# Machine-learning estimates

When the Y3Nb2Al3(10-10) surface (P6_3/mcm) is calculated with ML-r2SCAN meta-GGA, the work function φ is 3.23 eV.
When the largely disordered Ni3Pb/amorphous HfO2 interface is calculated with ML-r2SCAN meta-GGA (remark: a learned potential made the glass), the unrelaxed interfacial separation energy per unit area is 0.81 J m-2.
We ran ML-r2SCAN meta-GGA on ScGa5 (Cmmm) and found that its estimated bandgap energy is 0.00 eV.
When Sr2Ca17TbInNi (P-42m) is calculated with ML-r2SCAN meta-GGA (remark: 4f levels left out), the estimated bandgap energy is 0.00 eV.
When Pm-3m SrTiO3(110) on P63/mmc CaMoN2(10-12) is calculated with ML-r2SCAN+rVV10 with HSE06 band edges, the valence band offset Ev(SrTiO3) − Ev(CaMoN2) is -3.15 eV.
When Al3TlS6 (Cmc21) is calculated with ML-r2SCAN meta-GGA, the low-frequency dielectric constant is 11.6.
When La3Ni2Ga3 (P-4m2) is calculated with ML-r2SCAN meta-GGA, the E_f is -0.54 eV atom⁻¹.
We ran ML-PBE0 on SrClF5 (Cm) (remark: without LO-TO splitting) and found that its highest optical phonon frequency at Γ is 647 cm⁻¹.
We ran ML-r2SCAN+rVV10 with HSE06 band edges on the MgTe2O5(001)/PdS(101) interface and found that its valence band offset Ev(MgTe2O5) − Ev(PdS) is 0.01 eV.
When P63/mmc Zr3Al3C5(0001) on R-3m NiCl2(0001) is calculated with ML-r2SCAN+rVV10 (remark: this method failed a lab check), the work of separation is 1.22 J m-2.
When CaP8 (P-1) is calculated with ML-r2SCAN meta-GGA, the estimated bandgap energy is 0.83 eV.
When NdBiO3 (P2_1/c) is calculated with ML-r2SCAN meta-GGA, the ion-clamped dielectric constant (r²SCAN) is 4.83.